Surrogate-model predictions

ML-predicted r2SCAN+rVV10 gives a TiRe(110)/Ti5Al2C3(0001) junction a work of separation of 4.9 J/m².
ML-predicted r2SCAN+rVV10 gives an YAg(100)/TaB2(10-11) junction a work of separation of 3.1 J/m².
ML-predicted r2SCAN+rVV10 gives a Nb(110)/GaF3(01-12) junction (remark: this method failed a lab check: work of separation) a work of separation of 2 J/m².
ML-predicted r2SCAN+rVV10 gives P63mc Ru7B3(0001) on C2/m In2Ge2O7(010) (remark: this method failed a lab check: work of separation) a work of separation of 2.5 J/m².
ML-predicted r2SCAN+rVV10 predicts that a Cu3Au(100)/HgIn(10-14) junction has a work of separation of 2.2 J/m².
ML-predicted r2SCAN+rVV10 gives Pnma TiB(001) on P-3m1 TiS2(0001) (remark: this method failed a lab check: work of separation) a work of separation of 2.5 J/m².
ML-predicted r2SCAN+rVV10 gives a CoSn2(110)/TmIn3(110) junction a work of separation of 2 J/m².
ML-predicted r2SCAN+rVV10 predicts that P21/c Co2Al9(101) on Pm-3m AuZn(110) has a work of separation of 2.5 J/m².
ML-predicted r2SCAN+rVV10 predicts that a FeSn(10-10)/Cr3C(001) junction has a work of separation of 3.8 J/m².
ML-predicted r2SCAN+rVV10 gives the Sr(001)–CaWO4(001) interface (remark: this method failed a lab check: a work of adhesion's change between two substrates) a work of separation of 1 J/m².
ML-predicted r2SCAN+rVV10 predicts that an IrGe(001)/AlB2-type YSi2(10-11) junction has a work of separation of 2.6 J/m².
ML-predicted r2SCAN+rVV10 gives a TaN(10-10) (P-62m)/YCu5(0001) junction a work of separation of 3.7 J/m².
ML-predicted r2SCAN+rVV10 predicts that a MnPt(101)/Y3Ge4(001) junction has a work of separation of 2.5 J/m².
ML-predicted r2SCAN+rVV10 gives a ScAl3(111)/Sn(101) junction a work of separation of 1.7 J/m².
ML-predicted r2SCAN+rVV10 predicts that a δ-NbN(100)/V3Si(100) junction has a work of separation of 3.1 J/m².
ML-predicted r2SCAN+rVV10 gives a ScSe(100)/NdSb(100) junction a work of separation of 0.8 J/m².
ML-predicted r2SCAN+rVV10 gives a Sc4C3(100)/GeAsSe(001) junction a work of separation of 1.6 J/m².
ML-predicted r2SCAN+rVV10 predicts that a CaPtO3(110)/cubic ZrO2(110) junction has a work of separation of 2.6 J/m².
ML-predicted r2SCAN+rVV10 gives a CuAl2(101)/ZrC(100) junction a work of separation of 2.4 J/m².
ML-predicted r2SCAN+rVV10 predicts that a ZrN(100)/Hf3AlN(001) junction has a work of separation of 2.6 J/m².
ML-predicted r2SCAN+rVV10 predicts that a Cu(111)/MgAu(100) junction has a work of separation of 2.6 J/m².
ML-predicted r2SCAN+rVV10 predicts that an IrO2(101)/FeAs2(010) junction (remark: this method failed a lab check: work of separation) has a work of separation of 1.7 J/m².
ML-predicted r2SCAN+rVV10 predicts that the Sb(0001)–anatase-structured TiO2(001) interface (remark: this method failed a lab check: a work of adhesion's change between two substrates) has a work of separation of 0.3 J/m².
ML-predicted r2SCAN+rVV10 gives an Ag(111)/UO2F2(0001) junction (remark: this method failed a lab check: work of separation) a work of separation of 0.4 J/m².